Estimates for ideal, clean interfaces

Q: What does ML-estimated r2SCAN+rVV10 give for Pa-3 RuS2(100) on P-4m2 AlInP2(001) [zincblende (100)]?
A: The work of interfacial separation is 1.33 J m-2.

Task: estimate the ML-estimated r2SCAN+rVV10 result for NiAl(110) on CeO2(111) (fluorite structure) (remark: this method failed a lab check: a work of adhesion's change between two substrates).
Answer: work of separation (WoS) 1.56 J m-2